ML-DFT (r2SCAN) predicts that Mo3 O13 Rb5 Ru1 [#10] has an electron band mass of 22.0 m0.
ML-r2SCAN+rVV10 with HSE06 band edges predicts that monolayer GaS on Ru(10-11) (remark: this method failed a lab check) has an n-type barrier height of 0.87 eV.
ML-DFT (r2SCAN) predicts that Mg5 Na3 [#65] has an E_form of 0.08 eV/atom.
ML-r2SCAN+rVV10 predicts that CdGaAsO [P21/c] has a bulk modulus of 71 GPa.
ML-HSE06+SOC gives Al0.4375Ga0.5625As/In0.5625Ga0.4375P on Ge(110) (remark: this method failed a lab check) a conduction band offset E_c(second layer) − E_c(first layer) of -0.24 eV.
ML-DFT (r2SCAN) predicts that Co1 Ga4 Ir3 La2 [#115] has an E_form of -0.71 eV/atom.
ML-r2SCAN+rVV10 with HSE06 band edges gives SiC(110) [F-43m] covered by Ta(110) [Im-3m] (remark: this method failed a lab check) an n-type barrier height of 0.42 eV.
ML-r2SCAN with hybrid band edges predicts that a GaN channel with an amorphous B0.6Y0.4O1.29N0.14 dielectric (remark: a learned potential made the glass; this method failed a lab check) has a conduction-edge offset (insulator relative to the semiconductor) of 2.84 eV.